| Formula | Space group | System | Functional | Remark | Result |
|---|---|---|---|---|---|
| (113) Y3Pt12Sb surface | #123 | - | ML-RPBE | - | adsorption energy of CH3 by RPBE 0.61 eV |
| aragonite-type LaBO3 | - | La diffusion via vacancies, ion charge: 3, path: the easiest | ML-r²SCAN on a learned potential's paths | - | migration barrier 2.95 eV |
| Zr82B18 metallic glass (at.%) | - | - | ML-DFT (r2SCAN) | a learned potential made the glass | density 6.33 g/cm³ |
| Al0.6875Ga0.3125As0.875Sb0.125/ZnS1−xTex (x = 0.5) heterojunction on Zn0.875Cd0.125Se(001) | - | - | ML-HSE06 + spin-orbit coupling | this method failed a lab check | electron barrier from the first layer into the second 0.06 eV |